Estimated by a model fitted to DFT

At the estimated r²SCAN+rVV10 level, a film of R3m NiS(11-20) on Pm-3m VTc(111) shows a work of separation of 3.34 J/m².

According to estimated r²SCAN+rVV10, a film of Fm-3m Cs2PtCl6(110) on P-3m1 Mg3Nb6O11(11-20) has a work of separation of 1.51 J/m².

At the estimated r²SCAN+rVV10 level, a film of Im-3m Li(100) on Cmcm YGe3(021) shows a work of separation of 1.9 J/m².

At the estimated r²SCAN+rVV10 level, a film of Fm-3m Ni(110) on F-43m NbRuSb(100) (remark: this method failed a lab check: work of separation) shows a work of separation of 3.06 J/m².

According to estimated r²SCAN+rVV10, a film of P6_3/mmc Ho(0001) on Pm-3m BaZrO3(100) (remark: this method failed a lab check: work of separation) has a work of separation of 2.03 J/m².

According to estimated r²SCAN+rVV10, Pnma ZrPtGe(100) on P4/mmm FePt(100) has a work of separation of 4.61 J/m².

According to estimated r²SCAN+rVV10, a film of Fm-3m Co(100) on P6_3/mmc NiAs(10-11) has a work of separation of 3.35 J/m².

According to estimated r²SCAN+rVV10, a film of F-43m GaP(110) on Cmce BaSiN2(010) has a work of separation of 0.5 J/m².

At the estimated r²SCAN+rVV10 level, a film of I-4 Ni3P(110) on I4/mmm Ba2ZnN2(101) (remark: this method failed a lab check: work of separation) shows a work of separation of 0.8 J/m².

According to estimated r²SCAN+rVV10, a film of Pna2_1 ZnCl2(010) on P6_3cm GdInO3(10-10) has a work of separation of 1.34 J/m².

According to estimated r²SCAN+rVV10, a film of Fddd TiSi2(111) on Pmmn Ag3Sn(001) has a work of separation of 1.42 J/m².

According to estimated r²SCAN+rVV10, a film of Pbcn Mo2C(010) on Im-3m Li(110) has a work of separation of 2.63 J/m².